Throughout this document, values are a machine-learned model's estimates of what the named functional would produce, not calculations or measurements. Some random noise has been added.

Estimated defect-pair binding energy (all species neutral, positive for attraction) for the V_Si defect adjacent to the Cu_Si substitutional defect in SiGe, ordered as zinc blende (the real alloy is random) (surrogate HSE06): 1.2 eV.
In this work, the total neutral-cluster binding energy for a vacancy decorated with two Sb and two P on adjacent substitutional sites in Si at the surrogate HSE06 level is 6.4 eV.
With surrogate HSE06, the interstitial-to-cluster binding energy for a vacancy whose nearest neighbours include two Be in germanium with the Pt interstitial attached (remark: all defects neutral) is 4.1 eV.
Applied to Sr on the Ge sublattice and the Na interstitial on neighbouring sites in Ge (Fd-3m), surrogate HSE06 gives the neutral-state binding energy as about 1.9 eV.
Question: For the nearest-neighbour pair of Nb at a site normally held by Si and Zr at a site normally held by Si in SiGe, ordered as zinc blende (the real alloy is random) (remark: all defects neutral), what is the defect-pair binding energy in surrogate HSE06? Answer: 0.40 eV.
The surrogate HSE06 prediction for the capture energy (drop in energy on adding one neutral interstitial to the neutral cluster) of the complex formed when an interstitial Ti atom joins the vacancy-dopant cluster Al3V in germanium is 2.66 eV.
Method: surrogate HSE06; property: interstitial trapping energy (energy before capture minus energy after, neutral charge states throughout); structure: Si containing the W interstitial attached to the dopant-decorated vacancy BV; value: about 4.1 eV.
Evaluating the pair binding energy for the nearest-neighbour pair of Ge on a host lattice site and Y substituting for Si in Si (remark: all defects neutral) with surrogate HSE06 gives about 0.09 eV.
The table lists the surrogate HSE06 interstitial-to-cluster binding energy for an interstitial S atom bound to a vacancy decorated with one Sb on adjacent substitutional sites in Si (Fd-3m) (remark: all defects neutral) as 4.27 eV.
Modelling a complex of an extra Zn atom between lattice sites and one F atom in place of a host Si atom at nearest-neighbour separation in Si (Fd-3m) (remark: all defects neutral) with surrogate HSE06, one finds that the defect-pair binding energy is about 3.5 eV.
What does surrogate HSE06 give for the sequential binding energy (energy with which the preformed neutral cluster holds one further neutral interstitial) of silicon containing the Ti_i defect attached to a monovacancy with three Ga substituted in its first shell? 1.6 eV.
In surrogate HSE06, the defect-pair binding energy associated with a single Li interstitial next to substitutional Sr in Ge (remark: all defects neutral) is 1.87 eV.
Note that the surrogate HSE06 total binding energy for a vacancy decorated with two Mg and two N on adjacent substitutional sites in silicon (remark: all defects neutral) is 7.1 eV.
As for Ag occupying one Si site as a nearest neighbour of an interstitial vanadium atom in Si, the pair binding energy (neutral charge states, negative if unbound) with surrogate HSE06 comes out at 1.8 eV.
Note on the W interstitial immediately neighbouring an interstitial Pt atom in SiGe (F-43m) (remark: all defects neutral): defect-defect binding energy with surrogate HSE06 is 1.1 eV.
Checked the surrogate HSE06 pair binding energy (energy of the isolated neutral defects minus that of the neutral pair) for Ni on a host lattice site and a substitutional N atom in adjacent positions in the Si (Fd-3m) lattice and got 1.6 eV.
Going by surrogate HSE06, the defect-pair binding energy for Cu at a site normally held by Ge and substitutional F on the Ge site on neighbouring sites in Ge (remark: all defects neutral) should be 1.27 eV.
The surrogate HSE06 result for the complex binding energy (sum of the two neutral formation energies minus that of the neutral pair) of the nearest-neighbour pair of In at a site normally held by Ge and Sb occupying one Ge site in SiGe is about 1.60 eV.
